Approximate values from a learned model for real and hypothetical materials (not first-principles results).

At the ML-r²SCAN level, Ta4Fe3 (P6/mmm) shows a min. plasma freq. of 2.90 eV. According to ML-r2SCAN+rVV10, Cu3Sn2GeTe4S2 (P4mm) has a min. plasma freq. of 0.91 eV. According to ML-r²SCAN, Al2CuBa (R3m) has a min. plasma freq. of 3.05 eV. At the ML-r²SCAN level, Pt2Y (P21/c) shows a min. plasma freq. of 2.52 eV.